Estimates for ideal, clean interfaces

hexagonal Sc$_{5}$Si$_{3}$(10-10) covered by CrB-type TaB(010) | ML-predicted r2SCAN+rVV10 | work of separation per unit area: 3.99 J m⁻²
tetragonal PtS(001) covered by hexagonal Hf(10-10) | ML-predicted r2SCAN+rVV10 (remark: this method failed a lab check: work of separation) | work of separation per unit area: 3.99 J m⁻²
tetragonal Mo$_{3}$B$_{2}$(201) covered by rhombohedral Ni$_{3}$Se$_{2}$(10-11) | ML-predicted r2SCAN+rVV10 | work of separation per unit area: 2.38 J m⁻²
orthorhombic LaCrO3(100)/hexagonal MoS2(0001) interface | ML-predicted r2SCAN+rVV10 | work of separation per unit area: 0.5 J m⁻²
hexagonal VP(10-10) covered by rhombohedral Sb(0001) | ML-predicted r2SCAN+rVV10 | work of separation per unit area: 0.67 J m⁻²
P21/c Mg3P2O8(011) on P63mc AlN(11-20) | ML-predicted r2SCAN+rVV10 | work of separation per unit area: 0.99 J m⁻²
hexagonal WB$_{2}$(0001) covered by cubic La(100) | ML-predicted r2SCAN+rVV10 | work of separation per unit area: 3.65 J m⁻²
body-centered tetragonal In(101) covered by hexagonal YCu$_{5}$(0001) | ML-predicted r2SCAN+rVV10 | work of separation per unit area: 2.19 J m⁻²
ZrSi2-type HfGe$_{2}$(010) covered by fcc Au(110) | ML-predicted r2SCAN+rVV10 | work of separation per unit area: 2.49 J m⁻²
cubic PtSn$_{2}$(110) covered by orthorhombic AuSn$_{4}$(010) | ML-predicted r2SCAN+rVV10 | work of separation per unit area: 0.98 J m⁻²
Ni(001) deposited on B-terminated CuAl2-structured W$_{2}$B(001) | ML-predicted r2SCAN+rVV10 (remark: this method has passed no lab check, and failed one on pairs that react) | interface separation energy: 4.5 J m⁻²
hexagonal Hf$_{3}$Al$_{3}$C$_{5}$(0001) covered by fcc Ni(111) | ML-predicted r2SCAN+rVV10 | work of separation per unit area: 3.98 J m⁻²
orthorhombic LaScO$_{3}$(100) covered by cubic ZrOS(110) | ML-predicted r2SCAN+rVV10 | work of separation per unit area: 1.66 J m⁻²
trigonal Ta$_{2}$C(10-10) covered by cubic HfN(100) | ML-predicted r2SCAN+rVV10 | work of separation per unit area: 4.15 J m⁻²
tetragonal Zr$_{2}$Ni(211) covered by hexagonal Mg(0001) | ML-predicted r2SCAN+rVV10 | work of separation per unit area: 2.22 J m⁻²
orthorhombic Au$_{2}$O$_{3}$(010) covered by tetragonal MoO$_{2}$(101) | ML-predicted r2SCAN+rVV10 (remark: this method failed a lab check: work of separation) | work of separation per unit area: 2.49 J m⁻²
trigonal HfSe$_{2}$(0001) covered by cubic SrPd$_{2}$(110) | ML-predicted r2SCAN+rVV10 (remark: this method failed a lab check: work of separation) | work of separation per unit area: 1.22 J m⁻²
Co(0001) on TeO2(101) (paratellurite structure) | ML-predicted r2SCAN+rVV10 (remark: this method failed a lab check: a work of adhesion's change between two substrates) | interface separation energy: 1.36 J m⁻²
cubic ZnSe(110) covered by tetragonal AgAlS$_{2}$(101) | ML-predicted r2SCAN+rVV10 | work of separation per unit area: 0.43 J m⁻²
Fd-3m LiGa(110) on P-31c Ti6O(0001) | ML-predicted r2SCAN+rVV10 | work of separation per unit area: 2.68 J m⁻²
Sn(100) on Si-ended La2SiO5(010) (X1 oxyorthosilicate structure) | ML-predicted r2SCAN+rVV10 (remark: this method failed a lab check: a work of adhesion's change between two substrates) | interface separation energy: 0.47 J m⁻²
fcc Au(111) covered by Heusler Co$_{2}$MnSn(100) | ML-predicted r2SCAN+rVV10 | work of separation per unit area: 3.12 J m⁻²
I4mm BaSrTi2O6(110) [perovskite (100)] on F-43m SiGe(110) | ML-predicted r2SCAN+rVV10 | work of separation per unit area: 1.39 J m⁻²
Fm-3m Cu(110) on P4/mmm MnIr(112) | ML-predicted r2SCAN+rVV10 | work of separation per unit area: 3.56 J m⁻²